Surrogate-model predictions

Pnnm PtGe2(110) on P-3m1 Ba3MgNb2O9(01-11) by ML-predicted r2SCAN+rVV10 (remark: this method failed a lab check: work of separation) -> ideal work of separation (W_sep) 0.99 J/m^2
Ni3Sn4 (001) on NiB (111) by ML-predicted r2SCAN+rVV10 -> ideal work of separation (W_sep) 2.33 J/m^2